Within ML-r2SCAN+U, monoclinic Li₂Ni₃Sb₂O₁₀ (Cc) is found to have a bulk modulus of 132 GPa.
tetragonal LaTaZnIr₂ (I-4m2) was studied in ML-r2SCAN, where its bulk modulus equals 153 GPa.
cubic SrCa₂F (Fd-3m) was studied in ML-r2SCAN+rVV10, where its bulk modulus equals 22 GPa.
Within ML-r2SCAN+rVV10, tetragonal Ag₂MgTiSe₄ (I-4) is found to have a bulk modulus of 55 GPa.
Within ML-r2SCAN+rVV10, monoclinic MgZnCdHgTe₄ (P2₁/m) is found to have a bulk modulus of 41 GPa.
Within ML-r2SCAN, orthorhombic Ta₈Pd (Fmmm) is found to have a bulk modulus of 208 GPa.
orthorhombic NaNbO(SeO₃)₂ (Cmc2₁) was studied in ML-r2SCAN+rVV10, where its bulk modulus equals 50 GPa.
Within ML-r2SCAN, Y2Pd3Zn (R-3m) is found to have a bulk modulus of 117 GPa.